# Learned estimates of DFT results for real and hypothetical materials (not simulated directly)

According to ML-r2SCAN, quasi-harmonic to first order, the titanium chromium antimonide Ti3Cr4Sb4 in No. 71 has a r²SCAN orientation-averaged coefficient of linear thermal expansion at 300 K of 13.8 ppm/K. At the ML-r2SCAN, quasi-harmonic to first order level, the Hf-Sn-Pt-Au compound Hf18Sn6Pt3Au in No. 12 shows a r²SCAN orientation-averaged coefficient of linear thermal expansion at 300 K of 8.2 ppm/K. At the ML-r2SCAN+rVV10, quasi-harmonic to first order level, BaMn3N4 in Pm-3m shows a r²SCAN orientation-averaged coefficient of linear thermal expansion at 300 K of 10.8 ppm/K. At the ML-r2SCAN, quasi-harmonic to first order level, the molybdenum telluride Mo2Te3 in No. 193 shows a r²SCAN orientation-averaged coefficient of linear thermal expansion at 300 K of 10.7 ppm/K. According to ML-r2SCAN, quasi-harmonic to first order, the magnesium hafnium antimonide MgHfSb in No. 63 has a r²SCAN orientation-averaged coefficient of linear thermal expansion at 300 K of 12.3 ppm/K. At the ML-r2SCAN, quasi-harmonic to first order level, the Lu-Pd-Al compound Lu2PdAl in No. 123 shows a r²SCAN orientation-averaged coefficient of linear thermal expansion at 300 K of 12.2 ppm/K. At the ML-r2SCAN+rVV10, quasi-harmonic to first order level, Hf4Be2Sn2TeSe in No. 187 shows a r²SCAN orientation-averaged coefficient of linear thermal expansion at 300 K of 8.7 ppm/K. According to ML-r²SCAN, the yttrium gallium oxide Y3GaO6 in No. 36 has an average linear thermal expansivity at T = 300 K of 8.4 ppm/K.